{"formula": "LaTi4Al2CuRh7", "sg": "#1", "xc": "ML-r²SCAN", "stiffness coefficient c33 [GPa]": 229}
{"formula": "V2NiGe", "sg": "P4/mmm", "xc": "ML-r²SCAN", "visible light transmission (VLT) through a 10 nm film [%]": 20.6}